Estimated by a model fitted to DFT

Compound & Functional & Remark & Work of separation [J/m²] \\
\hline
R-3c Ni3C(01-12) on Fd-3m LuRh2(111) & ML-estimated r2SCAN+rVV10 & - & 4.4 \\
KDyS2(10-14) deposited on InGaAs2(001) [zincblende (100)] & ML-estimated r2SCAN+rVV10 & - & 0.7 \\
Cr2AlC(0001) deposited on Bi2Se3(0001) & ML-estimated r2SCAN+rVV10 & this method failed a lab check: work of separation & 2.2 \\
VNi3(001) deposited on CuBr(100) & ML-estimated r2SCAN+rVV10 & this method failed a lab check: work of separation & 2.1 \\